Calculated results with some random noise added

1. α-quartz SiO2, missing Si atom beside a F_O substitution: approximate HSE06 transition level above valence band (0/-1) 3.72 eV
2. monoclinic HfO2 (P21/c), N occupying one O site with Cu at an interstitial site as its nearest neighbour: approximate HSE06 (remark: the host may rearrange around N_O–Cu_i(-2)) reaction energy gain for N_O(-1) + Cu_i(-1) → N_O–Cu_i(-2) -0.05 eV